Estimated by a model fitted to DFT

hexagonal MoN(10-10) grown on PbFCl-type LaSF(001) by surrogate r²SCAN+rVV10 (remark: this method failed a lab check: work of separation) -> work of separation (WoS) 1.09 J/m^2
hexagonal MgB2(10-11) grown on 413 MAX phase AlTi4N3(0001) by surrogate r²SCAN+rVV10 -> work of separation (WoS) 4.23 J/m^2
face-centered cubic Ni(100) grown on monoclinic Y2Si2O7(010) by surrogate r²SCAN+rVV10 (remark: this method failed a lab check: work of separation) -> work of separation (WoS) 0.92 J/m^2
R-3m Bi3Se4(0001) on I4/mmm Gd2BiO2(001) by surrogate r²SCAN+rVV10 -> work of separation (WoS) 2.15 J/m^2
orthorhombic ScGe2(010) grown on orthorhombic Fe3Al2Si4(010) by surrogate r²SCAN+rVV10 -> work of separation (WoS) 2.98 J/m^2
trigonal CaMg2As2(0001) grown on rhombohedral CdCl2(0001) by surrogate r²SCAN+rVV10 -> work of separation (WoS) 0.25 J/m^2
FeB-type ZrGe(001) grown on hexagonal TiB2(0001) by surrogate r²SCAN+rVV10 -> work of separation (WoS) 3.99 J/m^2
tetragonal Pt2Si(101) grown on monoclinic LaNbO4(010) by surrogate r²SCAN+rVV10 (remark: this method failed a lab check: work of separation) -> work of separation (WoS) 0.62 J/m^2
Pnma Co2Si(100) on Pa-3 MgTe2(100) by surrogate r²SCAN+rVV10 (remark: this method failed a lab check: work of separation) -> work of separation (WoS) 2.41 J/m^2
cubic Cu3NbSe4(100) grown on PbFCl-type NdSF(001) by surrogate r²SCAN+rVV10 -> work of separation (WoS) 0.82 J/m^2
Ni2B(112) (CuAl2 structure) with an Ir(111) overlayer by surrogate r²SCAN+rVV10 (remark: this method has passed no lab check, and failed one on pairs that react) -> interfacial cleavage energy 4.54 J/m^2
MgF2(100) (rutile structure) with a Cu(001) overlayer by surrogate r²SCAN+rVV10 (remark: this method failed a lab check: a work of adhesion's change between two substrates) -> interfacial cleavage energy 0.36 J/m^2
I4/mmm VNi3(001) on P42/mnm MgF2(100) by surrogate r²SCAN+rVV10 (remark: this method failed a lab check: work of separation) -> work of separation (WoS) 0.71 J/m^2
hexagonal La(0001) grown on cubic BP(111)B by surrogate r²SCAN+rVV10 (remark: this method failed a lab check: work of separation) -> work of separation (WoS) 3.15 J/m^2
cubic V3Si(100) grown on cubic LaZn(100) by surrogate r²SCAN+rVV10 -> work of separation (WoS) 3.01 J/m^2
tetragonal ZnGeP2(100) grown on orthorhombic ZnGeN2(010) by surrogate r²SCAN+rVV10 -> work of separation (WoS) 1.95 J/m^2